Surrogate-model predictions.

Pb₃Zr deposited on a-ZrO₂ by ML-r2SCAN meta-GGA (remark: a learned potential made the glass; this method failed a lab check) => effective work function 3.8 eV
crystalline ScVN₂ deposited on a-HfO₂, interfacial oxygen 7 nm⁻² by ML-r2SCAN meta-GGA (remark: a learned potential made the glass; this method failed a lab check) => effective work function 4.2 eV
crystalline MoTiN₂ deposited on a-Al₂O₃, interfacial oxygen 2 nm⁻² by ML-r2SCAN meta-GGA (remark: a learned potential made the glass; this method failed a lab check) => effective work function 4.6 eV
crystalline Pt3W on amorphous Al2O3 with 4.5 O/nm² between them by ML-r2SCAN meta-GGA (remark: a learned potential made the glass; this method failed a lab check) => effective work function 5.8 eV
Re₃Hf deposited on a-SiO₂ by ML-r2SCAN meta-GGA (remark: a learned potential made the glass; this method failed a lab check) => effective work function 3.9 eV
crystalline MoZrC2 on amorphous HfSiO4 by ML-r2SCAN meta-GGA (remark: a learned potential made the glass; this method failed a lab check) => effective work function 4.4 eV
crystalline Zr₃NbC₄ deposited on a-Al₂O₃ by ML-r2SCAN meta-GGA (remark: a learned potential made the glass; this method failed a lab check) => effective work function 4.1 eV
Ta₃Bi deposited on a-Al₂O₃ by ML-r2SCAN meta-GGA (remark: a learned potential made the glass; this method failed a lab check) => effective work function 4.3 eV
Ir3Re on amorphous HfSiO4 by ML-r2SCAN meta-GGA (remark: a learned potential made the glass; this method failed a lab check) => effective work function 5.0 eV
crystalline W₃MoC₄ deposited on a-HfO₂ by ML-r2SCAN meta-GGA (remark: a learned potential made the glass; this method failed a lab check) => effective work function 4.2 eV
Ru₃Ag deposited on a-HfO₂, interfacial oxygen 7 nm⁻² by ML-r2SCAN meta-GGA (remark: a learned potential made the glass; this method failed a lab check) => effective work function 5.4 eV
Cu₃Ag deposited on a-SiO₂ by ML-r2SCAN meta-GGA (remark: a learned potential made the glass; this method failed a lab check) => effective work function 4.0 eV